These calculated values have been blurred a little, so none is exact

compound; symmetry; case; theory; remark; result
4H-SiC; -; substitutional arsenic impurity at the silicon site complexed with the nitrogen interstitial; approximate HSE06; N_i can rearrange into a lower defect; binding energy (positive if they attract) (As_Si(+1) + N_i(0) → As_Si–N_i(+1)) -0.13 eV
monoclinic HfO2; P21/c; Lu on Hf's site next to Mg on Hf's site; approximate HSE06; "the host may rearrange around Lu_Hf–Mg_Hf(+2); the host may rearrange around Lu_Hf–Mg_Hf(+1)"; transition level above valence band (+2/+1) -0.03 eV